ML estimates for possibly hypothetical materials (not simulated directly).

With ML-r²SCAN shifted to the HSE06 gap, we obtain for RbV2SbO8 [P-1] a Abbe number of 24.6.
Calculations on SnCaSeO6 [P312, No. 149] with ML-r²SCAN shifted to the HSE06 gap yield a Abbe number of 42.2.